Estimated by a model fitted to DFT

According to ML-estimated r²SCAN+rVV10, a film of NbIr3(111) [Pm-3m] on Co2MnGa(111) [Fm-3m] has a work of separation of 5 J m-2. According to ML-estimated r²SCAN+rVV10, the Ni(111)–Nb-terminated Nb2AlC(0001) interface (remark: this method has passed no lab check, and failed one on pairs that react) has a work of separation of 5.4 J m-2. At the ML-estimated r²SCAN+rVV10 level, a film of CaAg(010) [Cmcm] on Pt2Si(101) [I4/mmm] shows a work of separation of 2.3 J m-2. At the ML-estimated r²SCAN+rVV10 level, Fd-3m MgSc2S4(110) on F-43m TmNiSb(110) shows a work of separation of 1.3 J m-2.